ZnO(10-10) covered by BeAu by ML-r2SCAN with HSE06 band edges (remark: this method failed a lab check) → electron barrier height -0.18 eV
Be2GaNd3Ni4Rh3 (I4/mmm, no. 139) by ML-r2SCAN meta-GGA → formation energy per atom -0.54 eV per atom
Mo2CrRu3 (P1) by ML-r2SCAN meta-GGA → free-carrier plasma frequency 3.19 eV
dwornikite (NiSO4·H2O) by ML-r2SCAN+U → rigidity modulus 35.4 GPa
Ba2GeTe2Se2 (P21/m), Al on Ge's site, in the growth that favours it most by ML-r2SCAN+rVV10 with HSE06 band edges (remark: further charges may be stable) → midgap formation energy 0.07 eV
FeSc4Se (100) surface (Pnma, no. 62) by ML-r2SCAN meta-GGA → vacuum work function 2.88 eV
RhTiZn6 (P-6m2, no. 187) by ML-r2SCAN meta-GGA → predicted bandgap energy 0.00 eV
AsCaCdSbSr (P-1, no. 2) by ML-r2SCAN and r2SCAN+rVV10 → static k value 18.1
K0.5Ag0.5NbO3/K0.5Na0.5SbO3 on AgTaO3(001) by an ML model of a dielectric-dependent hybrid + spin-orbit coupling (remark: this method failed a lab check) → E_c(K0.5Na0.5SbO3) - E_c(K0.5Ag0.5NbO3) -1.26 eV
Cd2S3Zn (Imm2, no. 44), substitutional Li on the Zn site by an ML model of the study of a defect (r2SCAN, against HSE06's band edges, with one trapped carrier's self-interaction removed) (remark: further charges may be stable) → defect formation energy E_f (E_F at midgap, most favorable chemical potentials) 0.19 eV
Cu–Te glass (22 at.% Cu and 78 at.% Te) by ML-r2SCAN+rVV10 (remark: a learned potential made the glass) → mass density 5.94 g/cm^3
Fe(110)/1L SnO contact by ML-r2SCAN+rVV10 → unrelaxed work of separation W_sep 1.72 J m-2